According to ML-r²SCAN, Ta2CrRh9 (#123) has a plasma frequency of 4.75 eV.
According to ML-r²SCAN, La2Hf3Zn2GaPt2 (#44) has a plasma frequency of 2.69 eV.
According to ML-r²SCAN, ScTiZn11 (#12) has a plasma frequency of 3.60 eV.
At the ML-r²SCAN level, Ca12CrIn7Ga7Sn (#62) shows a r2SCAN plasma frequency of 1.83 eV.